Output of a DFT surrogate (not simulated directly):

[ML-r2SCAN meta-GGA] intermetallic ScPtZn₂ in No. 59: elastic modulus c11 = 207 GPa
[ML-r2SCAN meta-GGA] intermetallic CaIn₆Bi in No. 65: elastic modulus c11 = 55 GPa
[ML-r2SCAN meta-GGA] intermetallic SrMgGa in No. 25: elastic modulus c11 = 57 GPa
[ML-r2SCAN meta-GGA] Ag₂Ga₂InSb₅Si in No. 2: elastic modulus c11 = 86 GPa
[ML-r²SCAN+rVV10] GeSe₄Th in No. 12: elastic modulus c11 = 53 GPa
[ML-r²SCAN+rVV10] C₂H₄Na₂N₂O₆S in No. 14: elastic modulus c11 = 55 GPa
[ML-r2SCAN meta-GGA] intermetallic Ti₁₃Mn₄Nb₄ in No. 9: elastic modulus c11 = 206 GPa
[ML-r²SCAN+rVV10] lanthanum scandium phosphide (La₅ScP₆) in No. 156: elastic modulus c11 = 135 GPa
[ML-r2SCAN meta-GGA] Ag2MgSnS4 in I-4: elastic modulus c11 = 72 GPa
[ML-r2SCAN meta-GGA] gadolinium copper oxide (Gd₂Cu₂O₅) in No. 15: elastic modulus c11 = 230 GPa
[ML-r²SCAN+rVV10] FeB7Sb7Se28S in P2/m: elastic modulus c11 = 60 GPa
[ML-r2SCAN meta-GGA] tungsten calcium oxide (W₅Ca₃O) in No. 193: elastic modulus c11 = 202 GPa
[ML-r2SCAN meta-GGA] calcium silver scandium selenide (Ca₂AgScSe₄) in No. 10: elastic modulus c11 = 99 GPa
[ML-r2SCAN meta-GGA] intermetallic Zr₂NiGa₃ in No. 69: elastic modulus c11 = 242 GPa
[ML-r2SCAN meta-GGA] Mn6Co5Ge in Cmmm: elastic modulus c11 = 302 GPa
[ML-r2SCAN meta-GGA] CCs₂F₆NSi₂Sm in No. 156: elastic modulus c11 = 113 GPa